compound	symmetry	case	method	remark	result
Ca5Ga4	C2/m	-	ML-DFT-PBEsol	-	formation energy -0.4 eV/atom
Na$_2$InN$_2$	Cmce	-	ML-DFT-r2SCAN	-	estimated band gap 0.0 eV
LaAg	R$\bar{3}$m	-	ML-DFT-r2SCAN	-	phonon-limited resistivity at 300 K 61 μΩ cm
scandium (0001)–antifluorite-structured sodium oxide (111) interface	-	-	ML-r2SCAN+rVV10 with HSE06 band edges	-	electron barrier 1.3 eV
GaTi$_2$V$_2$S$_8$	Imm2	-	ML-DFT-r2SCAN	-	bulk modulus 68 GPa
ZnGeF$_4$	C2/c	-	ML-r2SCAN+rVV10	without LO-TO splitting	highest zone-center phonon frequency 519 cm-1
TeOF2	Pnna	-	ML-r2SCAN+rVV10	-	estimated band gap 4.4 eV
1L tungsten disulfide covered by a-Ga$_{0.9}$Nb$_{0.1}$O$_{1.6}$	-	-	ML-r2SCAN with hybrid band edges	a learned potential made the glass; this method failed a lab check	electron barrier 0.0 eV
Pt	Fm$\bar{3}$m	dilute S impurity	ML-DFT-r2SCAN	-	heat of solution from its element 1.8 eV
La$_3$PdC	C2/m	-	ML-DFT-r2SCAN	-	phonon-limited resistivity at 300 K 167 μΩ cm
Fm-3m Pt(111) on Pnna BiTaO4(010)	-	-	ML-r2SCAN+rVV10 with HSE06 band edges	this method failed a lab check	electron barrier 2.7 eV
Sc$_3$TiCo$_8$	R3m	-	ML-DFT-r2SCAN	-	plasma frequency 3.1 eV
Dy$_7$Cu$_8$Pd$_7$Rh	I4mm	-	ML-DFT-PBEsol	-	phonon-limited resistivity at 300 K 19 μΩ cm
crystalline W$_3$Al deposited on a-HfSiO$_4$	-	-	ML-DFT-r2SCAN	a learned potential made the glass	unrelaxed work of separation 1.8 J/m²
cobalt disilicide (110) deposited on copper gallium oxide (01$\bar{1}$2)	-	-	ML-r2SCAN+rVV10	this method failed a lab check	work of separation 1.4 J/m²
B1 MgO	-	Cl incorporated on the O sublattice	ML-r2SCAN with HSE06 band edges	further charges may be stable	transition level above valence band (+1/0) 6.5 eV
iridium oxide/zinc telluride (001) interface	-	-	ML-DFT-r2SCAN	-	interface energy -0.8 J/m²
ThPtSi$_2$(010) slab	P2$_1$/m	-	ML-DFT-r2SCAN	-	work function 4.0 eV
Ac8Te4SeS3	R-3m	-	ML-r2SCAN+rVV10	-	bulk modulus 64 GPa
Li$_4$O(O$_2$)	C222$_1$	-	ML-DFT-r2SCAN	-	shear modulus 50 GPa
nickel (001)–fluorite-structured calcium fluoride (111) interface	-	-	ML-r2SCAN+rVV10 with HSE06 band edges	-	electron barrier 3.7 eV
calcium telluride (100) on hexagonal boron nitride (0001), fit 2	-	-	ML-r2SCAN+rVV10 with HSE06 band edges	-	valence offset (film less substrate) 2.3 eV
titanium ditelluride (0001) on top of Ba$_2$PdF$_6$ (111)	-	-	ML-r2SCAN+rVV10 with HSE06 band edges	this method failed a lab check	electron barrier 2.6 eV
Pm-3m CsPbBr3(100) on F-43m InAs(110)	-	-	ML-r2SCAN+rVV10 with HSE06 band edges	-	valence offset (film less substrate) -0.2 eV
NaTbS2	R-3m	Cl on S's site	ML-r2SCAN+rVV10 with HSE06 band edges	further charges may be stable; 4f levels left out	transition level above valence band (+1/0) 3.1 eV
gadolinium tantalate (001) on gallium antimonide (110), fit 3	-	-	ML-r2SCAN+rVV10 with HSE06 band edges	4f levels left out	valence offset (film less substrate) -4.2 eV
1L tungsten diselenide covered by a-Ga$_{0.8}$Sr$_{0.2}$O$_{1.4}$	-	-	ML-r2SCAN with hybrid band edges	a learned potential made the glass; this method failed a lab check	electron barrier 0.4 eV
Fr$_2$MnFe(CN)$_6$(110) slab	Fm$\bar{3}$m	-	ML-DFT-r2SCAN	-	surface energy 0.5 J/m2
ZnMn2O4	I41/amd	(001) surface	ML-r2SCAN+U+rVV10	-	ionization energy 5.4 eV
K$_2$Na$_3$B$_3$	P$\bar{3}$m1	-	ML-DFT-r2SCAN	-	formation energy 0.0 eV/atom
Al0.4375Ga0.5625As/In0.125Al0.1875Ga0.6875As on GaAs(001)	-	-	ML-HSE06+SOC	this method failed a lab check	electron barrier from the first layer into the second -0.3 eV
CdAlAsSe	Pca2$_1$	Mg incorporated on the Al sublattice	ML-DD-RSH-CAM	further charges may be stable	transition level above valence band (0/-1) 0.3 eV